formula & symmetry & case & functional & remark & result \\
\hline
In0.3125Ga0.6875As/In0.875Al0.125As0.3125P0.6875 heterojunction, strained to GaAs (001) & - & - & ML-HSE06 + SOC & this method failed a lab check & band offset VBM(first layer) − VBM(second layer) 0.3 eV \\
Pmc21 AlInN2(100) [wurtzite (11-20)] on Pca21 CoAsS(010) & - & - & ML-r2SCAN+rVV10 & this method failed a lab check & work of separation 1.5 J/m^2 \\
hexagonal PrTc2In5 intermetallic & P6/mmm, #191 & - & ML-r²SCAN & - & Drude plasma energy ħΩ_p 3.1 eV \\
monoclinic C7H7Cl2N & P2_1/c, #14 & - & an ML model of a calculation of effective masses (r2SCAN on HSE06's structure, without spin-orbit coupling) & - & direction-averaged hole mass 6 m_e \\
(001)-oriented monoclinic CaGa2Ni3Sb2N8 surface & Pc, #7 & - & ML-r²SCAN & - & surface energy γ 1.1 J/m^2 \\
monoclinic Ba3Ga4O9 (barium gallium oxide) & C2/m, #12 & - & ML-r²SCAN & - & K0 80 GPa \\
Ni2In3/GaN (0001) interface & - & - & ML-r2SCAN with HSE06 band edges & this method failed a lab check & Ec − EF at the interface 0.8 eV \\
orthorhombic AgNiPd2O6 (silver nickel palladium oxide) & Cmmm, #65 & (131) face & ML-r²SCAN & - & surface energy γ 1.2 J/m^2 \\
monoclinic Cd2(PO4)F & C2/c, #15 & - & ML-r²SCAN & - & mh* 3.0 m_e \\
monoclinic Ca2NiIn3 intermetallic & C2/c, #15 & - & ML-r²SCAN & - & Drude plasma energy ħΩ_p 3.2 eV \\
double-layer BrTeCl & - & - & ML-r2SCAN+rVV10 & this method failed a lab check & work of separation 0.23 J/m^2 \\
RbCl (100) [Fm-3m] deposited on Cu3Sn (100) [Pmmn] & - & - & ML-r2SCAN+rVV10 & this method failed a lab check & work of separation 0.3 J/m^2 \\
K0.5Ag0.5Nb0.5Sb0.5O3/NaSbO3 on KNbO3(001) & - & - & an ML model of a dielectric-dependent hybrid + SOC & this method failed a lab check & band offset VBM(first layer) − VBM(second layer) 0.5 eV \\
Cu10Te4S13 & Cm & Br on S's site, in the growth that favours it most & ML-r2SCAN with HSE06 band edges & further charges may be stable & formation energy (EF = Eg/2) 0.9 eV \\
tetragonal CsNaPo & P4/nmm, #129 & - & ML-r2SCAN+rVV10 & - & conduction-band effective mass 0.20 m_e \\
triclinic La4BeAl4NiO14 & P-1, #2 & - & ML-optB86b-vdW & - & formation energy per atom -3.2 eV per atom \\
monoclinic Ga7BN8 & Cm, #8 & Be replacing B & ML-r2SCAN with HSE06 band edges & further charges may be stable & acceptor level (0/−1) above Ev 0.4 eV \\
Rh2Si/InAlP2 (001) interface & - & - & ML-r²SCAN & - & areal energy density of the interface 0.8 J/m^2 \\
Sr2BeNi3As4 & P-4m2 & - & ML-r²SCAN & - & formation energy per atom -0.7 eV per atom \\
BaAl2O4 (0001) [P6_322]/ZnGeN2 (010) [Pna2_1] interface & - & - & ML-r2SCAN+rVV10 with HSE06 band edges & - & band offset VBM(film) − VBM(substrate) -1.4 eV \\
Pm-3m ZrRu(110) on R-3m CsICl2(11-20) & - & - & ML-r2SCAN+rVV10 with HSE06 band edges & this method failed a lab check & Ec − EF at the interface 1.4 eV \\
hexagonal WSi7 (tungsten silicide) & P-6m2, #187 & Si_W + W_Si antisite pair, charge: 0 & ML-r²SCAN & - & ΔE for site exchange of a nearby atom pair 3.0 eV \\
Rh (100) [Fm-3m] deposited on BiTi8O7 (010) [Cmmm] & - & - & ML-r2SCAN+rVV10 & this method failed a lab check & work of separation 3.9 J/m^2 \\
NaCdPO4 & Cmcm & (100) surface, from the bulk band edges & ML-r²SCAN & - & VBM depth below vacuum 6.7 eV \\
tetragonal SrLaAu2In intermetallic & I-4m2, #119 & (001) face & ML-r²SCAN & - & work function 2.4 eV \\
Ca0.5Pb0.5Zr0.75Hf0.25O3/La0.5Bi0.5AlO3 heterojunction, strained to LSAT (001) & - & - & an ML model of a dielectric-dependent hybrid + SOC & this method failed a lab check & band offset VBM(first layer) − VBM(second layer) 1.1 eV \\
GaSbSe glass (atomic ratio Ga:Sb:Se = 12:37:51) & - & - & ML-r2SCAN+D3 & a learned potential made the glass & E_form -0.3 eV per atom \\
monoclinic Li6NIBr2 & C2/m, #12 & - & ML-r²SCAN & - & K0 25 GPa \\
orthorhombic BaAu2P4 (barium gold phosphide) & Fddd, #70 & C replacing P & ML-HSE & further charges may be stable & acceptor level (0/−1) above Ev 0.4 eV \\
monoclinic La2Ti2Br7F7 & P2_1, #4 & - & ML-r2SCAN0 & - & static εr 9 \\
HfSnAsSe glass (atomic ratio Hf:Sn:As:Se = 9:4:14:73) & - & - & ML-r²SCAN & a learned potential made the glass & static relative permittivity εr 12 \\
1L-MoSSe (S side down) in contact with Mo (100) & - & - & ML-r2SCAN+rVV10 & - & unrelaxed work of separation W_sep 2.8 J/m^2 \\